At the ML-r2SCAN+rVV10 level, YCdSe2 (Amm2) shows a magnetic moment of 0.000 Bohr magnetons per atom.
At the ML-r2SCAN with HSE06's shift level, non-crystalline Si31.6Ti5.6O39.6N23.2 (remark: a learned potential made the glass; this method failed a lab check) shows an optical constant n at 633 nm of 1.830.
According to ML-r2SCAN+rVV10 shifted to the HSE06 gap, KRbMnIn3BiBr12 (P312) has a direct optical absorption onset E_onset at 10 μm⁻¹ of 3.68 eV.
At the ML-DFT (r2SCAN) level, La4RuIr (Cmmm) shows a product of bulk resistivity and mean free path (ρ0λ) along the optimal axis of 20.7 ×10⁻¹⁶ Ω m².